Surrogate-model predictions

{"compound": "Fm-3m PtIn2(111) on R-3m RbDyS2(10-11)", "method": "ML-estimated r2SCAN+rVV10", "remark": "this method failed a lab check: work of separation", "work of separation [J/m²]": 0.67}